| Compound | Functional | Barrier height ΦBn [eV] |
|---|---|---|
| W(110) on a B2O3(01−11) substrate | ML-r2SCAN+rVV10 with HSE06 band edges | 3.37 |
| Os(0001) on LaOBr(001) (matlockite structure) | ML-r2SCAN+rVV10 with HSE06 band edges | 1.73 |
| Zr(0001) on Sr2TiO4(001) (K2NiF4 structure) | ML-r2SCAN+rVV10 with HSE06 band edges | -0.23 |
| CuAu(101) on a BeO(11−20) substrate | ML-r2SCAN+rVV10 with HSE06 band edges | 5.47 |
| Y(0001) on a ZnAl2O4(001) substrate | ML-r2SCAN+rVV10 with HSE06 band edges | 1.33 |
| Zn(0001) on a SrSnO3(001) substrate | ML-r2SCAN+rVV10 with HSE06 band edges | 0.20 |
| Cu(001) on a LaInO3(001) substrate | ML-r2SCAN+rVV10 with HSE06 band edges | 1.54 |
| Ta(110) on a MgTiO3(10−14) substrate | ML-r2SCAN+rVV10 with HSE06 band edges | 0.83 |
| Cu(111) on a baddeleyite-type ZrO2(111) substrate | ML-r2SCAN+rVV10 with HSE06 band edges | 1.37 |
| Rh(001) on a CeO2(111) substrate | ML-r2SCAN+rVV10 with HSE06 band edges | 0.91 |
| TiN(001) on BaSO4(001) (baryte structure) | ML-r2SCAN+rVV10 with HSE06 band edges | 2.44 |
| Co(0001) on a MgO(110) substrate | ML-r2SCAN+rVV10 with HSE06 band edges | 3.01 |